Surrogate-model predictions

Task: estimate the ML-estimated r2SCAN result for Au migration by the interstitial mechanism in LaAlO3 in R-3c (rhombohedral, charge -1).
Answer: activation energy for migration 1.13 eV

Q: What does ML-HSE06 give for Fe at an interstitial site next to vanadium at an interstitial site in elemental silicon?
A: The E_bind (Fe_i[0] + vanadium_i[+] → (Fe_i-vanadium_i)[+], energy released on pairing) is 0.66 eV.

Task: estimate the ML-predicted HSE06 result for one F atom in an interstitial position adjacent to one Sr atom in place of a host Ga atom in InGaZnO4 in P2/m (an ordered alloy).
Answer: binding energy of the pair in charge state +1 1.08 eV

Task: estimate the estimated HSE06 result for a single Na interstitial in the first coordination shell of one N atom in place of a host O atom in bixbyite In2O3 in Ia-3.
Answer: binding energy (attraction positive) for N_O(+2) + Na_i(+1) → N_O–Na_i(+3) -0.55 eV

Q: What does ML-estimated HSE06 give for a nearest-neighbor pair of a Li atom at an interstitial site and Fe at a Hf site in monoclinic HfO2?
A: The binding energy (positive if they attract) (Fe_Hf(+1) + Li_i(+1) → Fe_Hf–Li_i(+2)) is 0.02 eV.

Q: What does surrogate HSE06 give for substitutional Be on the Sr sublattice paired with a Nb atom occupying a Ti site in tetragonal SrTiO3 in I4/mcm?
A: The binding energy (positive if they attract) (Be_Sr(0) + Nb_Ti(+1) → Be_Sr–Nb_Ti(+1)) is 0.03 eV.

Task: estimate the ML-predicted HSE06 result for a complex of an aluminum atom occupying an yttrium site and interstitial nickel in cubic Y2O3 in Ia-3.
Answer: binding energy of the pair in charge state +2 0.99 eV

Task: estimate the ML-predicted HSE06 result for the Se_O–V_O complex with charge 0 in GeO2 (α-quartz).
Answer: long-range migration barrier 3.76 eV

Q: What does estimated HSE06 give for the C_Se-O_Se complex in zinc-blende ZnSe (remark: shallow levels aren't counted)?
A: The ε(0/-1) above the valence band maximum is 0.62 eV.

Q: What does surrogate HSE06 give for Si substituting for Al beside Be at an Al site in α-Al2O3 in R-3c?
A: The binding energy of the -2 complex is 0.02 eV.

Q: What does estimated HSE06 give for beryllium replacing an aluminum atom next to a Sb_Al substitution in wurtzite AlN (remark: shallow levels aren't counted)?
A: The ε(+1/-1) referenced to the valence band edge is 4.08 eV.

Q: What does surrogate HSE06 give for Ta on the W sublattice directly beside the Ti_W substitutional defect in 2H-WSe2 in P63/mmc (remark: shallow levels aren't counted)?
A: The transition level for -2/-3 relative to the VBM is 1.17 eV.